ML-r²SCAN+rVV10 shifted to the HSE06 gap predicts that H$_{17}$IrC$_{17}$O$_2$F$_4$ in Cmcm, no. 63 has a direct absorption at 589 nm of 0.0 per μm.